Within ML-r2SCAN+rVV10, Pmn21 Cu3PSe4(010) on I4/mmm WSi2(001) (remark: this method failed a lab check) is found to have a work of separation of 1.40 J/m². The (001) surface plane of Cs2SbBr5 [I4mm, tetragonal] was studied in ML-r2SCAN+rVV10, where its surface energy equals 0.17 J/m2. the cubic HoTl(111)/B1 MgO(100) contact was studied in ML-r2SCAN+rVV10 with HSE06 band edges (remark: this method failed a lab check; 4f levels left out), where its electron barrier equals 1.80 eV. the AlAsSb (75% Sb)/In0.625Al0.375As0.875P0.125 heterojunction, coherently strained to (001)-oriented InP was studied in ML-HSE06 + spin-orbit coupling (remark: this method failed a lab check), where its hole barrier from the first layer into the second equals 0.50 eV. Within ML-DFT-HSE06, interstitial rhodium (Rh_i) in RhSbF6 [Fm-3m, cubic] (remark: further charges may be stable) is found to have a transition level above valence band (+1/0) of 1.65 eV. The (100) surface of HfNbSe4 [C2/m] was studied in ML-DFT-PBEsol, where its work function equals 5.15 eV. Within ML-DFT-r2SCAN, Zr5SiSb3 [P63/mcm] is found to have a resistivity at 300 K of 57 μΩ cm. Within ML-HSE06 + spin-orbit coupling, the AlP/InGaP (62.5% In) heterojunction, coherently strained to (110)-oriented Ge (remark: this method failed a lab check) is found to have a hole barrier from the first layer into the second of -0.52 eV. Within ML-DFT-HSE06, a cadmium-on-tellurium antisite (Cd_Te) in Cd4Te2SeS [I-42m, tetragonal] (remark: further charges may be stable) is found to have a transition level above valence band (+1/0) of 1.15 eV. Within ML-DFT-r2SCAN, Ti3Tl2C2 [P-3m1, trigonal] is found to have a formation energy of -0.63 eV/atom. The (01-18) surface of Ta2OsMo2 [R-3m] was studied in ML-DFT-PBEsol, where its work function equals 4.54 eV. Within ML-r2SCAN+rVV10, tetragonal Ni3P(110) grown on cubic YMg(100), fit 2 (remark: this method failed a lab check) is found to have a work of separation of 3.13 J/m². Within ML-DFT-r2SCAN, Co2PdAl8 [Immm, orthorhombic] is found to have a plasma frequency of 3.70 eV. Phosphorus-site nitrogen (N_P) in Cu3PSe2S2 [Fmm2, orthorhombic] was studied in ML-r2SCAN+rVV10 with HSE06 band edges (remark: further charges may be stable), where its transition level above valence band (0/-1) equals 0.67 eV. Within ML-r2SCAN+rVV10, (NH4)2Cu(C2O4)2 [P21/c, monoclinic] is found to have a bulk modulus of 29.2 GPa. Within ML-DFT-r2SCAN, Ni9PdSb2 [P4/mmm] is found to have a shear modulus of 78 GPa.